Surrogate-model predictions

Calculations on Li on Ga's site next to a vacancy of Ga in wurtzite GaN [P63mc] with ML-predicted hybrid DFT (HSE06) yield a binding energy of the complex for (Li_Ga-V_Ga)• formed from Li_Ga× + V_Ga• (positive means attraction) of 1.85 eV.
With surrogate hybrid DFT (HSE06), we obtain for the Li interstitial paired with a substitutional Cd impurity at the Hf site (Liᵢ–Cd_Hf) in monoclinic HfO₂ [P2₁/c, No. 14] a binding energy of the complex for (Cd_Hf-Liᵢ)• formed from Cd_Hf× + Liᵢ• (positive means attraction) of 0.46 eV.
Calculations on C on Si's site next to Sb on Si's site in alpha-quartz SiO2 [P3221] with estimated hybrid DFT (HSE06) yield a binding energy of the complex for (C_Si-Sb_Si)′ formed from C_Si× + Sb_Si′ (positive means attraction) of 1.49 eV.
Calculations on the Cl interstitial paired with a substitutional Zr impurity at the C site (Clᵢ–Zr_C) in zinc-blende SiC with estimated hybrid DFT (HSE06) yield a binding energy of the complex for neutral defects (positive means attraction) of 0.95 eV.